Estimates for ideal, clean interfaces

[surrogate r2SCAN+rVV10] P42/mnm RuO2(100) on Fm-3m Pb(110): work of separation = 1.22 J m⁻²